Estimates, from a fitted model

For each compound: ML-estimated volume per atom [Å³]; ML-estimated hardness [HV]; ML-estimated melting point [K]
HoMoBrO4 = 17.41 383 1552
tetragonal Co4Dy5Mg5N6Pd12 (P4/mmm, #123) = 14.48 690 1471
CaNiSb3 = 23.6 351 1122
CLa2O7Si = 12.83 599 1692
BaNa2O8P2Sr = 13.31 369 1565
OsPrSi2 = 18.47 788 1969
Ba2S6WZn = 24.1 299 1390
P-3m1 Si3Pd2 = 15.41 790 1234
orthorhombic N5V3 (Imm2, #44) = 10.04 1371 1659
K7H12Pt4C16Br16O6 = 20.5 131 506
C2Co2O11Se2 = 12.54 360 874
Dy3Ga2GeMn3 = 20.3 538 1516
Ba2CrNa2O10Te2 = 13.61 545 1575
BF3H3O3Zn3 = 10.77 287 674
Ni4SrP2 = 14.17 763 1473
ScMn2Sb7Pt3Au4 = 21.4 337 1065
HfGe0.95Sn0.05S = 17.45 580 1817
Ba2Mn3Se2 = 26.0 220 1572
F5Sr2 = 14.68 241 1173
RhSmSn4 = 23.0 362 1259
BaLiRhC8 = 14.02 906 1527
In6MoNa2O12 = 12.26 674 1829
MnSn = 18.71 342 1144
PrZn2O5 = 12.70 689 1535
Ag7SbO6 = 14.62 202 1067
Ba3HIrO6 = 15.75 497 1439
NaGeH2SeCl3O4 = 16.97 119 531
FeZr = 16.30 511 1805
Ba2MnS2O8 = 14.50 260 1337
R-3m CsLaSe2 = 35.8 146 1612
Mo7B6N3 = 9.70 2098 2312
Tb2CuPt3 = 18.47 608 1816